Properties predicted by machine learning for materials that may not exist:

C10H10Cl2HgN6O2 [P-1, No. 2] by ML-r2SCAN+rVV10 (remark: without LO-TO splitting) → top zone-centre optical mode 3367 cm⁻¹